1. tetragonal Zn2Cu21Pt12Mg(112) surface (P4/mmm): ML-RPBE adsorption energy of H by RPBE -0.5 eV
2. In0.3125Ga0.6875Sb/In0.25Al0.75Sb on GaSb(001): ML-HSE06+SOC (remark: this method failed a lab check) hole barrier from the first layer into the second 0.3 eV
3. tetragonal PtCOCl2 (P4_2/m): ML-HSEsol predicted band gap 3.1 eV
4. amorphous Al2O3/crystalline SiInN2 interface, interfacial oxygen 2 nm⁻²: ML-DFT-r2SCAN (remark: a learned potential made the glass) unrelaxed work of separation 2.7 J/m²
5. Rb2PtTe3O12 (Pm): ML-DFT-r2SCAN mean electron effective mass 0.7 electron masses
6. P213 RuSi(110) on P21/c Ba3As14(010): ML-r²SCAN+rVV10 with HSE06 band edges valence offset (film less substrate) 0.8 eV
7. a-ZnO–Ga2O3–SnO2 (68.6 mol% ZnO, 18.3 mol% Ga2O3, 13 mol% SnO2): ML-r²SCAN+rVV10 (remark: a learned potential made the glass) formation energy -1.7 eV/atom
8. a-Al2O3–MgO–Ta2O5–SiO2 (21.4 mol% Al2O3, 35.9 mol% MgO, 16.6 mol% Ta2O5, 26.2 mol% SiO2): an ML model of a learned potential density 4.3 g/cm³
9. tetragonal InNaTe2 (I4/mcm), Cl_i defect: an ML model of the study of a defect (r²SCAN+rVV10, against HSE06's band edges) (remark: further charges may be stable) defect's formation energy in mid-gap, under the growth that favours it 1.6 eV
10. hexagonal NbZrCN(10-12) surface (P6_3mc): ML-DFT-r2SCAN surface energy 2.4 J/m²
11. trigonal Rh4La3Pd(10-10) surface (P-3m1): ML-DFT-r2SCAN work function 2.6 eV
12. Sn(101) [I4_1/amd]/Zr(0001) [P6_3/mmc] junction: ML-r²SCAN+rVV10 (remark: this method failed a lab check) work of separation 2.9 J/m²